# Estimates from a network trained on simulations for real and hypothetical materials (not simulated directly)

amorphous silicon aluminum scandium oxide (Si0.49Al0.4Sc0.11O1.745) | ML-HSE06 hybrid DFT (remark: a learned potential made the glass) | estimated gap with tail states 5.63 eV
amorphous Ge15Si51Se34 | ML-HSE06 hybrid DFT (remark: a learned potential made the glass) | estimated gap without tail states 2.00 eV
a-AlLaON (41.4 at.% Al, 2.6 at.% La, 35.8 at.% O and 20.1 at.% N) | ML-HSE06 hybrid DFT (remark: a learned potential made the glass) | estimated gap with tail states 3.88 eV
amorphous lanthanum silicon scandium oxide (La0.44Si0.43Sc0.13O1.715) | ML-HSE06 hybrid DFT (remark: a learned potential made the glass) | estimated gap with tail states 5.68 eV
a-SiSrLaON (25.5 at.% Si, 5.9 at.% Sr, 5.5 at.% La, 58.6 at.% O and 4.4 at.% N) | ML-r2SCAN meta-GGA (remark: a learned potential made the glass) | estimated gap with tail states 3.89 eV
a-Te-As-Se-Sb (26 at.% As, 12 at.% Se and 6 at.% Sb, balance Te) | ML-r²SCAN+D3 (remark: a learned potential made the glass) | estimated gap without tail states 1.02 eV
a-S-Ge (34 at.% Ge, balance S) | ML-r²SCAN+D3 (remark: a learned potential made the glass) | estimated gap without tail states 2.30 eV
amorphous As80Mg20 oxide | ML-r2SCAN meta-GGA (remark: a learned potential made the glass) | estimated gap with tail states 3.20 eV
amorphous silicon tantalum magnesium yttrium oxide (Si0.48Ta0.29Mg0.16Y0.07O1.95) | ML-r2SCAN meta-GGA (remark: a learned potential made the glass) | estimated gap with tail states 3.96 eV
a-Si-Y-O (cation ratio Si:Y = 88:12) | ML-HSE06 hybrid DFT (remark: a learned potential made the glass) | estimated gap with tail states 6.11 eV
a-SiTaAlON (16.6 at.% Si, 10.7 at.% Ta, 9.6 at.% Al, 41.1 at.% O and 22.1 at.% N) | ML-HSE06 hybrid DFT (remark: a learned potential made the glass) | estimated gap with tail states 3.51 eV
amorphous silicon aluminum lanthanum oxide (Si0.57Al0.39La0.04O1.785) | ML-r2SCAN meta-GGA (remark: a learned potential made the glass) | estimated gap with tail states 4.38 eV